Estimates, from a fitted model

# ML-estimated Hill shear modulus [GPa]; ML-estimated formation enthalpy [eV/atom]; ML-estimated bulk modulus B [GPa]; ML-estimated volume per atom [Å³ per atom]; ML-estimated tensile modulus [GPa]
TeF6: 7.7, -2.07, 8.8, 15.23, 18
VTaMo: 68, -0.11, 232, 15.86, 180
AlNi0.34Cu0.66: 69, -0.38, 132, 13.17, 180
AsPRh2O8: 50, -1.53, 86, 11.82, 130
Ni2TiBi2Zn: 41.7, -0.29, 93, 18.74, 110
ZrC0.9O0.1: 167, -1.25, 220, 12.98, 400
BaAl0.08In3.92: 20.1, -0.40, 38.5, 29.4, 51
VZr: 24.9, -0.05, 109, 18.51, 66
cubic Hf0.99Nb0.01C0.967 (Fm-3m, No. 225): 193, -1.09, 244, 12.76, 450
cubic Tm3BN (Pm-3m, No. 221): 78, -1.01, 113, 18.01, 190
Gd5Mn3: 23.3, -0.10, 44.5, 25.4, 58
Ni2MgF6: 51, -2.79, 105, 10.99, 130
Hf0.2Ga0.8: 54, -0.37, 92, 17.41, 140
Cr8V3Ta3SiO28: 101, -2.62, 175, 10.55, 250
hexagonal Tb0.94Pr0.06 (P63/mmc, No. 194): 21.5, -0.07, 38.7, 32.0, 54
Au0.69CeCu2Ge1.31: 43.1, -0.50, 101, 17.90, 120
hexagonal Ti2AlP0.8N0.2 (P63/mmc, No. 194): 94, -1.00, 142, 14.86, 230
Sr0.97Ca0.03TiO3: 109, -3.47, 171, 11.87, 270
AgMo2ScO8: 29.4, -2.18, 103, 12.89, 79
In0.64Al0.16Co6.32W0.88: 84, 0.00, 195, 12.12, 230
Al0.8Co5.688Ni0.632W0.88: 102, -0.13, 214, 11.50, 270
monoclinic SrK2SiSe5 (P21/c, No. 14): 11.7, -1.33, 20.9, 29.4, 29
Hf3MgSe7: 28.1, -1.47, 61, 23.9, 73
Zr3GeC2: 116, -1.02, 177, 15.05, 280
Nb0.9Ta0.1F5: 11.7, -3.19, 12.0, 14.93, 28
AlSiMo: 123, -0.44, 175, 14.27, 300
Cu2SiO4: 54, -1.79, 96, 10.56, 140
Zn2SiS4: 28.1, -0.97, 60, 20.4, 74
GdSiMo: 58, -0.59, 96, 19.68, 150
ZnCa2P2: 37.9, -1.08, 59, 22.4, 90
Cr2O: 90, -1.09, 190, 10.61, 230
Si3P4: 44.2, -0.23, 69, 19.05, 110